# A fitted model's guesses for known or invented materials (not simulated directly)

| Formula | Case | Theory | Remark | (0/−1) defect level above the top of the valence band [eV] |
|---|---|---|---|---|
| icosahedral boron arsenide (B6As) | C-for-As substitution | ML-r²SCAN with HSE06 band edges | further charges may be stable | 0.4 |